Estimates, from a fitted model

ML-estimated modulus of compression [GPa]
NaCuPb2F7: 49.6
MgNiAsF: 87
KNaMnGe4S10: 26.0
Fe3Ni4P4: 185
K3InSb2: 18.1
GdYbO3: 150
Rh2C2: 253
Al3O: 102
Lu3CuAuC8: 121
TmHgBr4Cl: 17.1
AlVCrCo: 192
Cd2Os2Te7: 53
NdFeVO0.86F0.14: 117
Mn1.5Ba1.5As2: 43.7
Na2Cr3O10: 26.7
NdIn15O24: 175
Sn0.2Al0.8: 69
HfGa2O5: 170
Al2SiS5: 50.1
EuPd3B0.456P0.024: 130
ReAs: 182
Zr1.6Ni2Sn1.4: 145
Na3Mg2NbO6: 102
Mn3.38Sn0.62: 85